Learned estimates of DFT results (not calculations):

When the SrSnO3–BaSn0.5Zr0.5O3 heterointerface on PbHfO3(001) is calculated with an ML model of a dielectric-dependent hybrid + spin-orbit coupling (remark: this method failed a lab check), the conduction band offset of BaZr0.5Sn0.5O3 with respect to SrSnO3 is 2.72 eV.

We ran ML-r2SCAN+rVV10 on ScRbSb2S6 (2L) (remark: this method failed a lab check) and found that its work of separation is 0.276 J/m².

We ran ML-r2SCAN on potassium metavanadate (space group C2/c) and found that its clamped-ion permittivity ε_∞ computed with the r2SCAN functional is 2.90.

When a Be-on-Cu substitution (Be_Cu) in α-Cu2BaSe2 is calculated with ML-HSE06 (remark: further charges may be stable), the (+1/0) donor level above the valence band is 1.63 eV.

We ran ML-r2SCAN+rVV10 on ZrTeS (2L) (remark: this method failed a lab check) and found that its work of separation is 0.283 J/m².

When a-Ga13Si5S82 is calculated with ML-r2SCAN+D3 (remark: a learned potential made the glass), the predicted gap without tail states is 1.86 eV.

We ran an ML model of the study of a defect (r2SCAN, against HSE06's band edges) on I at an interstitial site (I_i) in Sn3GeO8 (space group Immm) (remark: further charges may be stable) and found that its E_f(defect) at E_F = (E_V + E_C)/2 for the most favorable chemical potentials is 7.05 eV.

When trirutile MgTa2O6(100)/spinel ZnCr2O4(110) is calculated with ML-r2SCAN+rVV10 with HSE06 band edges, the valence band offset of MgTa2O6 with respect to ZnCr2O4 is -1.31 eV.